Output of a DFT surrogate (not calculations):

## Sc4In4Fe4Sn5Ge5 (space group #12)
ML-r²SCAN results
highest plasma frequency: 2.78 eV

## BaMnRuP2 (space group #119)
ML-r²SCAN results
highest plasma frequency: 3.22 eV

## Ca4MgIn3 (space group P4/mmm)
ML-r²SCAN results
highest plasma frequency: 5.23 eV

## NbInPdRu7Pt6 (space group Immm)
ML-r²SCAN results
highest plasma frequency: 4.72 eV